Surrogate-model predictions

* Ni5Ge3(100) [C2]/MoSi2(001) [I4/mmm] stack: ML-r2SCAN+rVV10 ideal work of separation 3.9 J/m²
* Bi3Se4(0001) [R-3m]/MnTe(0001) [P63/mmc] stack: ML-r2SCAN+rVV10 (remark: this method failed a lab check: work of separation) ideal work of separation 0.4 J/m²